Approximate values from a learned model:

formula	symmetry	method	Im ε_inter at ħω = 2 eV
orthorhombic FeIrTb	Pnma	ML-r2SCAN	23.1